Task: estimate the ML-r²SCAN+rVV10 result for triclinic C$_4$N$_5$Mn$_3$ in P-1.
Answer: hole eff. mass 2.7 m_e

Q: What does ML-r²SCAN+rVV10 give for SnO(SeO4) in C2/c?
A: The hole eff. mass is 4 m_e.

Q: What does ML-r²SCAN+rVV10 give for Rb2NaTaS4 in P-1?
A: The hole eff. mass is 3.0 m_e.

Q: What does ML-r²SCAN+rVV10 give for Ge4Bi2Se9 in Cmc21?
A: The hole eff. mass is 1.4 m_e.

Task: estimate the ML-r²SCAN+rVV10 result for TiSrBa3P4 in P3221.
Answer: hole eff. mass 1.5 m_e

Q: What does ML-r²SCAN+U give for orthorhombic CoV$_2$O(PO$_4$)$_2$ in Pnma?
A: The hole eff. mass is 7 m_e.

Q: What does ML-r²SCAN+U give for CuOsF6 in P-1?
A: The hole eff. mass is 5 m_e.

Task: estimate the ML-r²SCAN+rVV10 result for triclinic CsAgSb$_2$Cl$_8$ in P-1.
Answer: hole eff. mass 4 m_e

Task: estimate the ML-r²SCAN+rVV10 result for triclinic C$_9$H$_{20}$ClO$_3$PV in P-1.
Answer: hole eff. mass 34 m_e

Task: estimate the ML-r²SCAN result for CaBeSeN2 in Cm.
Answer: hole eff. mass 0.9 m_e

Q: What does ML-r²SCAN+rVV10 give for NpBr3Cl in Pmma?
A: The hole eff. mass is 5 m_e.

Q: What does ML-r²SCAN give for monoclinic ordered Hg$_{0.25}$Zn$_{0.75}$O in Pm?
A: The hole eff. mass is 1.8 m_e.

Q: What does ML-r²SCAN+rVV10 give for KTlMnBr4 in P21/m?
A: The hole eff. mass is 2.3 m_e.

Q: What does ML-r²SCAN+rVV10 give for triclinic C$_{12}$H$_{16}$CuN$_2$O$_8$ in P-1?
A: The hole eff. mass is 19 m_e.

Q: What does ML-r²SCAN give for triclinic B$_{14}$C in P1?
A: The hole eff. mass is 0.7 m_e.

Q: What does ML-r²SCAN+rVV10 give for trigonal C$_{30}$H$_{20}$I$_2$ in P3m1?
A: The hole eff. mass is 4 m_e.